Estimates for ideal, clean interfaces

Task: estimate the ML-r2SCAN+rVV10 result for Pnma YAlO3(110) with a P6322 BaAl2O4(0001) overlayer.
Answer: W_sep 2.17 J m-2

Q: What does ML-r2SCAN+rVV10 give for P63/mmc Nb2AlC(0001) with a Pm-3m RuAl(111) overlayer?
A: The W_sep is 5.25 J m-2.

Task: estimate the ML-r2SCAN+rVV10 result for Cmcm TiSi2(001) with a P4132 Mo3Al2C(100) overlayer.
Answer: W_sep 3.45 J m-2

Q: What does ML-r2SCAN+rVV10 give for Pm-3m TbMg(100) on Im-3m W(111)?
A: The W_sep is 3.72 J m-2.

Task: estimate the ML-r2SCAN+rVV10 result for P63/mmc PtSn(10-10) with a Fm-3m Au(100) overlayer.
Answer: W_sep 1.94 J m-2

Task: estimate the ML-r2SCAN+rVV10 result for a Na(110)/B-terminated NbB2(0001) (aluminium diboride structure) stack (remark: this method has passed no lab check, and failed one on pairs that react).
Answer: W_sep 1.94 J m-2

Q: What does ML-r2SCAN+rVV10 give for C2/m Pt3Si(10-1) on Pm-3m Rb3AuO(110) (remark: this method failed a lab check: work of separation)?
A: The W_sep is 2.33 J m-2.

Q: What does ML-r2SCAN+rVV10 give for R-3m Y2C(0001) on P42/mnm RuO2(100)?
A: The W_sep is 5.08 J m-2.

Task: estimate the ML-r2SCAN+rVV10 result for Fm-3m RbF(100) with a P63/mmc Co(10-10) overlayer (remark: this method failed a lab check: work of separation).
Answer: W_sep 0.53 J m-2

Q: What does ML-r2SCAN+rVV10 give for Pca21 ZrO2(110) with a Fd-3m YNi2(110) overlayer (remark: this method failed a lab check: work of separation)?
A: The W_sep is 2.62 J m-2.

Task: estimate the ML-r2SCAN+rVV10 result for C2/m Ni3Sn4(20-1) with a P63/mmc Ti2GaN(0001) overlayer.
Answer: W_sep 3.7 J m-2

Q: What does ML-r2SCAN+rVV10 give for I4/mcm Hf2Ge(211) on Cmcm V2B3(010)?
A: The W_sep is 4.29 J m-2.